{"formula": "Y3Pd3Pt11Au4", "sg": "P21/m", "xc": "ML-DFT-PBEsol", "modulus of rigidity [GPa]": 58}